Formula & Space group & System & Theory & Result \\
\hline
TaVGe2 & Immm, No. 71 & (0 1 1)-oriented surface & an ML model of the study of adsorption in HSE06+D4 (starting from r2SCAN+rVV10's structures) & ΔE_S* (HSE06+D4) -2.4 eV \\
ZnTm2Te4 & Pnma, No. 62 & (2 0 1)-oriented surface & an ML model of the study of adsorption in HSE06+D4 (starting from r2SCAN's structures) & ΔE_S* (HSE06+D4) -0.4 eV \\
Sr2PdGe & P2_1/m, No. 11 & (1 0 0)-oriented surface & ML-BEEF-vdW, on RPBE's structures & adsorption energy ΔE_H calculated with the BEEF-vdW functional -0.4 eV \\
Ta3CuC2S2 & R-3m & (0001) surface & an ML model of the study of adsorption in HSE06 (starting from r2SCAN's structures) & Ead of S using HSE06 0.1 eV \\